Properties predicted by machine learning for known or invented materials (not simulated directly)

Task: estimate the ML-r2SCAN result for a ZrSi contact on AlGaN2(000-1).
Answer: specific interface energy γi 0.6 J/m2

Q: What does ML-r2SCAN give for Ga9MnSc2 [No. 123]?
A: The αV/3 at 300 K is 18 ppm/K.

Q: What does ML-HSE06 give for AgMn2InTe4 [I-42m]?
A: The estimated band-gap energy is 2.1 eV.

Task: estimate the ML-r2SCAN result for LaPb4NaSe6 [No. 141].
Answer: conduction-band effective mass 0.23 m0